bilayer Sb2Se2O | ML-r²SCAN+rVV10 (remark: this method failed a lab check) | ideal work of separation 0.327 J m⁻²
bilayer AlO(OH) | ML-r²SCAN+rVV10 (remark: this method failed a lab check) | ideal work of separation 0.931 J m⁻²
bilayer ThNCl | ML-r²SCAN+rVV10 (remark: this method failed a lab check) | ideal work of separation 0.422 J m⁻²
bilayer Mo6AgSe6 | ML-r²SCAN+rVV10 (remark: this method failed a lab check) | ideal work of separation 0.360 J m⁻²
bilayer Nb2Te3 | ML-r²SCAN+rVV10 (remark: this method failed a lab check) | ideal work of separation 0.369 J m⁻²
bilayer ThS3 | ML-r²SCAN+rVV10 (remark: this method failed a lab check) | ideal work of separation 0.279 J m⁻²
bilayer Zn(OH)2 | ML-r²SCAN+rVV10 (remark: this method failed a lab check) | ideal work of separation 0.530 J m⁻²
bilayer CsHg5Cl11 | ML-r²SCAN+rVV10 (remark: this method failed a lab check) | ideal work of separation 0.375 J m⁻²
bilayer Zn2FeO3Br | ML-r²SCAN+rVV10 (remark: this method failed a lab check) | ideal work of separation 0.315 J m⁻²
bilayer Hf3Se2 | ML-r²SCAN+rVV10 (remark: this method failed a lab check) | ideal work of separation 0.502 J m⁻²
bilayer TaMgTe3 | ML-r²SCAN+rVV10 (remark: this method failed a lab check) | ideal work of separation 0.319 J m⁻²
bilayer MgGa2Se4 | ML-r²SCAN+rVV10 (remark: this method failed a lab check) | ideal work of separation 0.246 J m⁻²
bilayer As2S3 | ML-r²SCAN+rVV10 (remark: this method failed a lab check) | ideal work of separation 0.261 J m⁻²
bilayer V2Te3 | ML-r²SCAN+rVV10 (remark: this method failed a lab check) | ideal work of separation 0.343 J m⁻²
bilayer MgBr(OH) | ML-r²SCAN+rVV10 (remark: this method failed a lab check) | ideal work of separation 0.329 J m⁻²
bilayer LuSBr | ML-r²SCAN+rVV10 (remark: this method failed a lab check) | ideal work of separation 0.220 J m⁻²